A fitted model's guesses for materials that may not exist

formula  symmetry  theory  Poisson ratio
Er2Pd2Pb  Cmmm  ML-DFT-r2SCAN  0.357
K₂Sc₂HfS₆  P3̄1m  ML-DFT-r2SCAN  0.235
RbNi₃In₄  P1  ML-r2SCAN+rVV10  0.298
SrCuPdF₆  C2  ML-DFT-r2SCAN  0.365
Nb₇Ni₃P₃Se₁₁  I4mm  ML-DFT-r2SCAN  0.258
MgIrBr₃Cl₃  Cmcm  ML-r2SCAN+rVV10  0.298
Cr3VO5  P4/ncc  ML-r2SCAN+U  0.326
Y₅Rh₄Ge₁₀  P4/mbm  ML-DFT-r2SCAN  0.293